## BiSb₂O₄(OH) in P3̄
ML-r²SCAN results
hole mass: 1.50 m_e

## Yb2Zn(SO4)2(TeO3)2 in P-1
ML-r²SCAN results
hole mass: 12.6 m_e

## Rb₂TlInF₆ in Fm3̄m
ML-r²SCAN results
hole mass: 1.16 m_e

## Na₂UO₂(P₂O₇) in Pna2₁
ML-r²SCAN results
hole mass: 10.1 m_e